# Machine-learning estimates for materials that may not exist (not first-principles results)

ML-r2SCAN run on BeMg3S4 (P-43m), Mg/Be site exchange, charge: 0 finished: antisite pair formation energy (nearby sites) = -0.2 eV
ML-r2SCAN run on Cd2TiAl (P4/mmm), Al/Ti site exchange, charge: 0 finished: antisite pair formation energy (nearby sites) = 1.0 eV
ML-r2SCAN run on LiPt3 (Pm-3m), Pt and Li on each other's sites, charge: 0 finished: antisite pair formation energy (nearby sites) = 1.3 eV
ML-r²SCAN+rVV10 run on Mg8Se7S (F-43m), Se and Mg on each other's sites, charge: 0 finished: antisite pair formation energy (nearby sites) = 6.0 eV
ML-r²SCAN+rVV10 run on SbS5 (Cmcm), S/Sb site exchange, charge: 0 finished: antisite pair formation energy (nearby sites) = 1.1 eV
ML-r²SCAN+rVV10 run on AlRuMnTi (F-43m), Ti/Ru site exchange, charge: 0 finished: antisite pair formation energy (nearby sites) = 0.3 eV
ML-r²SCAN+rVV10 run on C10H12O8 (Pm), C/H site exchange, charge: 0 finished: antisite pair formation energy (nearby sites) = 0.8 eV
ML-r²SCAN+rVV10 run on SrB2 (Cmce), Sr and B on each other's sites, charge: 0 finished: antisite pair formation energy (nearby sites) = 6.1 eV
ML-r2SCAN run on Mn3Lu4O12 (R-3), Lu/Mn site exchange, charge: 0 finished: antisite pair formation energy (nearby sites) = 3.2 eV
ML-r2SCAN run on Th3RhTe2 (P4/mmm), Rh/Te site exchange, charge: 0 finished: antisite pair formation energy (nearby sites) = 1.5 eV
ML-r2SCAN run on IrGe4 (P3_121), Ir/Ge site exchange, charge: 0 finished: antisite pair formation energy (nearby sites) = 2.5 eV
ML-r2SCAN run on Fe3P (I-4), Fe and P on each other's sites, charge: 0 finished: antisite pair formation energy (nearby sites) = 2.2 eV